Machine-learning estimates, not calculations

A silicon–vacancy defect pair (Si_O–V_O) in monoclinic HfO₂ (space group P2₁/c) was studied in ML-HSE06 (remark: shallow levels aren't counted), where its (4+/6+) transition level below the conduction band equals 3.59 eV.
Within estimated HSE06, a titanium–nitrogen defect pair (Ti_Si–Nᵢ) in diamond cubic Si (remark: shallow levels aren't counted) is found to have a (0/+) donor level below the conduction band of 0.6 eV.